None of the values below was calculated or measured; each is a machine-learned estimate of what the named method would yield. Some random noise has been added.

If you need the work of separation (relaxed, with the impurity staying on whichever surface gives the lower energy) for a layer of Os(0001) on a substrate of Nb2O5(111) (B-type pentoxide structure) with 0.25 ML of Al sandwiched between them (remark: not checked against measurements), ML-estimated r2SCAN gives about 1.8 J/m2.
For the neutral complex binding energy of the nearest-neighbour configuration of the Co_Ge substitutional defect and one W atom in place of a host Ge atom in Ge (Fd-3m), ML-estimated HSE06 yields 1.1 eV.
For the NbIr/Si(001) heterointerface hosting a substitutional Te atom (remark: an idealized interface), the best-site segregation energy at the ML-estimated r2SCAN level of theory is -2.0 eV.
The ML-estimated HSE06 result for the binding energy of an extra Ta atom between lattice sites adjacent to substitutional Ba in Ge (Fd-3m) (remark: all defects neutral) is about 2.62 eV.
